Machine-learning estimates, not calculations

ML-estimated r2SCAN+rVV10 run on Pm-3m SrMg(100) on P-3m1 Ni2In3(10-10) finished: work of separation = 2.4 J/m²
ML-estimated r2SCAN+rVV10 run on Rb2Se(110)/CaF2(110) finished: work of separation = 0.7 J/m²
ML-estimated r2SCAN+rVV10 run on TaO2(100)/NbB(111) finished: work of separation = 2.6 J/m²
ML-estimated r2SCAN+rVV10 run on Ti3Se4(10-10)/MnSb(10-10) finished: work of separation = 1.1 J/m²